formula  symmetry  system  method  electron effective mass [m_e]
NaIn(PO4)F  C2/c, #15  -  ML-r²SCAN  0.5
Sr6In2O9  I4/m, #87  -  ML-r²SCAN, without spin-orbit coupling, over all directions  0.4
C4H8O2Se2  P63/mmc, #194  -  ML-r²SCAN+rVV10  1.0
LiTa2AgH8O2  C2, #5  -  ML-r²SCAN+rVV10  0.9
NdGaO3  Imm2, #44  -  ML-r²SCAN+U, without spin-orbit coupling, over all directions  0.4
C10H11AuIN3  P-1  -  ML-r²SCAN+rVV10  4
K2AcLuCr4O16  P-6m2, #187  -  ML-r²SCAN  6
ZnTiO3  Pnma, #62  carriers: electrons  ML-HSE06 with spin-orbit coupling where it matters, over all directions  1.1
Ba3Al2O5Te  P4/mmm  -  ML-r²SCAN  0.4
Dy3Bi4Ir3O15  Pnma, #62  -  ML-r²SCAN+U  1.1
KDyTe2  R-3m, #166  -  ML-r²SCAN+rVV10  0.5
MgPdBr6  P-31c  -  ML-r²SCAN+rVV10  4
RbPSe2S  Immm  -  ML-r²SCAN+rVV10  0.7
Ba3Al2As4  Pnnm, #58  -  ML-r²SCAN+rVV10  0.5
Mn2S4O12·8H2O  P-1, #2  -  ML-r²SCAN  0.5
NaTlO  C2/m, #12  -  ML-r²SCAN+rVV10  0.4